Surrogate-model predictions (not simulated directly).

RbNdZnTe3 (Cmcm) by ML-r2SCAN+rVV10 -> shear modulus 12.2 GPa